Estimated by a model fitted to DFT

Within ML-HSE06, a F–B defect pair (F(Ge)–B(Si)) in zinc-blende Si₀.₅Ge₀.₅ (ordered alloy) is found to have a binding energy (positive if they attract) (B_Si(-1) + F_Ge(+1) → B_Si–F_Ge(0)) of 0.82 eV. A Be–Ag defect pair (Be(Si)–Ag(C)) in 4H-SiC was studied in ML-predicted HSE06, where its binding energy (positive if they attract) (between neutral defects) equals 3.89 eV. A Cl–C defect pair (Cl(N)–C(N)) in w-AlN was studied in ML-HSE06, where its binding energy (positive if they attract) (C_N(-1) + Cl_N(0) → C_N–Cl_N(-1)) equals 0.32 eV. A S–Mg defect pair (S(N)–Mg(Si)) in β-Si₃N₄ was studied in ML-predicted HSE06, where its binding energy (positive if they attract) (Mg_Si(-2) + S_N(+1) → Mg_Si–S_N(-1)) equals 1.84 eV. A Li–Cl defect pair (Liᵢ–Clᵢ) in wurtzite GaN (P6₃mc, #186) was studied in ML-predicted HSE06, where its binding energy (positive if they attract) (Fermi level at mid-gap) equals -0.06 eV. Within ML-predicted HSE06, a Mn–C defect pair (Mnᵢ–C(Si)) in Si-I is found to have a binding energy (positive if they attract) (C_Si(0) + Mn_i(+1) → C_Si–Mn_i(+1)) of 0.07 eV. Within ML-predicted HSE06, a W–P defect pair (W(Hf)–P(Hf)) in monoclinic HfO₂ (P2₁/c, #14) is found to have a binding energy (positive if they attract) (between neutral defects) of 0.4 eV. Ca on Ga's site next to a vacancy of Ga in β-Ga2O3 (C2/m) was studied in ML-estimated HSE06, where its binding energy (positive if they attract) (Ca_Ga(-1) + v_Ga(-3) → Ca_Ga–v_Ga(-4)) equals -0.66 eV. A Mg–F defect pair (Mg(Si)–F(O)) in sinoite (Si₂N₂O) was studied in ML-HSE06, where its binding energy (positive if they attract) (between neutral defects) equals 5.51 eV. Within ML-predicted HSE06, a N–Fe defect pair (N(O)–Fe(Al)) in corundum (Al₂O₃) is found to have a binding energy (positive if they attract) (between neutral defects) of 0.58 eV. A Nb–Lu defect pair (Nb(Si)–Lu(Si)) in zircon (ZrSiO₄) was studied in estimated HSE06, where its binding energy (positive if they attract) (Lu_Si(-1) + Nb_Si(+1) → Lu_Si–Nb_Si(0)) equals 0.42 eV. Within estimated HSE06, a F–B defect pair (Fᵢ–B(N)) in hexagonal BN is found to have a binding energy (positive if they attract) (B_N(0) + F_i(-1) → B_N–F_i(-1)) of 1.34 eV. Within surrogate HSE06, a Mn–W defect pair (Mnᵢ–W(Cd)) in zinc-blende CdTe is found to have a binding energy (positive if they attract) (W_Cd(0) + Mn_i(+1) → W_Cd–Mn_i(+1)) of 0.57 eV. O on F's site next to interstitial Be in CaF2 (Fm-3m) was studied in ML-HSE06, where its binding energy (positive if they attract) (Fermi level at the conduction band's bottom) equals 0.26 eV. Within surrogate HSE06, Hf on B's site next to Mn on B's site in cubic BAs (F-43m) is found to have a binding energy (positive if they attract) (Hf_B(+1) + Mn_B(0) → Hf_B–Mn_B(+1)) of 0.13 eV. A Zn–Ta defect pair (Znᵢ–Ta(Zn)) in InGaZnO₄ (P2/m, #10) (ordered alloy) was studied in ML-estimated HSE06, where its binding energy (positive if they attract) (between neutral defects) equals 0.59 eV. A Ta–Nb defect pair (Ta(La)–Nb(La)) in rhombohedral LaAlO₃ (R-3c, #167) was studied in ML-estimated HSE06, where its binding energy (positive if they attract) (Nb_La(0) + Ta_La(0) → Nb_La–Ta_La(0)) equals 0.49 eV. Within ML-estimated HSE06, a Se–Al defect pair (Se(Ge)–Al(Ge)) in diamond-cubic Ge (Fd-3m, #227) is found to have a binding energy (positive if they attract) (Al_Ge(-1) + Se_Ge(+2) → Al_Ge–Se_Ge(+1)) of 1 eV. A Ti–Se defect pair (Ti(Ga)–Se(As)) in zinc-blende GaAs (F-43m, #216) was studied in ML-HSE06, where its binding energy (positive if they attract) (Fermi level at the valence band's top) equals -0.37 eV. Within ML-estimated HSE06, interstitial vanadium paired with interstitial N in C (Fd-3m, #227) is found to have a binding energy (positive if they attract) (between neutral defects) of 4.69 eV. A N–Cl defect pair (Nᵢ–Clᵢ) in cubic Y₂O₃ was studied in ML-estimated HSE06, where its binding energy (positive if they attract) (Cl_i(-1) + N_i(-2) → Cl_i–N_i(-3)) equals -0.17 eV. Within ML-predicted HSE06, F on O's site next to P on Be's site in wurtzite BeO (P63mc) is found to have a binding energy (positive if they attract) (F_O(+1) + P_Be(+1) → F_O–P_Be(+2)) of -0.3 eV. Within ML-HSE06, a Si–Al defect pair (Si(O)–Al(Ti)) in rutile TiO₂ (P4₂/mnm, #136) is found to have a binding energy (positive if they attract) (Al_Ti(-1) + Si_O(0) → Al_Ti–Si_O(-1)) of 0.34 eV. Within surrogate HSE06, a Zr–As defect pair (Zr(Mo)–As(Mo)) in 2H-MoS₂ is found to have a binding energy (positive if they attract) (As_Mo(0) + Zr_Mo(-2) → As_Mo–Zr_Mo(-2)) of 0.21 eV.